* amorphous P66S34 oxide: ML-r2SCAN+rVV10 (remark: a learned potential made the glass) avg. CN of cations 4.1
* trigonal Y6MnGe2S14 [P3], (10-10) surface, from the bulk band edges: ML-hybrid DFT (HSE06) E_vac − E_CBM 3.3 eV
* rhombohedral Sc3Hf3PaN8 [R-3m]: ML-DFT (r2SCAN) imaginary dielectric function ε2 (interband only) at 0.75 eV 4.1
* tetragonal V3W5Cu2 [P4/nmm]: ML-DFT (r2SCAN) worst-axis resistivity scaling figure of merit ρ0 × λ 30 ×10⁻¹⁶ Ω m²